Machine-learning estimates, not calculations

crystal; space group; case; functional; remark; result
SiC; P63mc; N migration by the vacancy mechanism, 4H, on Si's site, paired with a vacancy of Si, charge +3; ML-HSE; -; migration barrier 6.85 eV
2H-WS2; P63/mmc; W on S's site next to interstitial Ni; estimated HSE; shallow levels aren't counted; E_c − ε(+/0) 1.01 eV